Estimated by a model fitted to DFT

3C-CSi [F-43m, No. 216], migration of the Ba interstitial, q = +2 by ML-predicted DFT (r2SCAN) -> migration barrier 2.31 eV
monoclinic HfO2, In incorporated on the Hf sublattice neighboring the Hf vacancy (In_Hf–V_Hf) by ML-estimated hybrid DFT (HSE06) -> Eb for neutral pair from neutral constituents (isolated defects minus complex) 0.8 eV
theta-Al2O3, Sc incorporated on the Al sublattice neighboring the Al vacancy (Sc_Al–V_Al) by ML-predicted hybrid DFT (HSE06) -> Eb for (Sc_Al-V_Al)′ formed from Sc_Al× + V_Al′ (isolated defects minus complex) 0.08 eV
diamond cubic Si [Fd-3m], Au on Si's site next to interstitial Cu by surrogate hybrid DFT (HSE06) (remark: shallow levels aren't counted) -> (+/0) CTL above the VBM 0.31 eV
monoclinic ZrO2 [P21/c], N on O's site next to interstitial O by ML-predicted hybrid DFT (HSE06) (remark: shallow levels aren't counted) -> (+/-) CTL above the VBM 2.57 eV